Zr₆Sc₆PdPtAu₁₀ [Pmm2] by ML-r2SCAN → stiffness coefficient c11 175 GPa
CsTl₃Sn₄S₆ [P1̄] by ML-r²SCAN+SOC → conduction-band spin splitting 0.0 meV
Ca₃YMg₂₄In₈Co₁₆ [I4/mmm] by ML-r2SCAN → Re(ε) at 633 nm -3.2
film of Re(0001) [P6₃/mmc] on Ni₃P(110) [I4̄] by ML-r²SCAN+rVV10 → contact potential difference Φ(Re) − Φ(Ni₃P) 0.15 eV
Sr₂HgO₂Cl₂ [C2/m] by ML-r²SCAN+rVV10 shifted to the HSE06 gap → coefficient of direct absorption for 589 nm light 0.0 per μm
Rb3KSb2O5 [Cm] by ML-r2SCAN → energy of cohesion 3.67 eV atom⁻¹
YZrZnGa₃ [R3̄m] by ML-r2SCAN → luminous transmittance of a 10 nm thick film 20.6 %
InAlTe₂ICl [P3m1] by ML-r²SCAN+rVV10 shifted to the HSE06 gap → index of refraction at 589 nm for light polarized perpendicular to the c-axis 2.67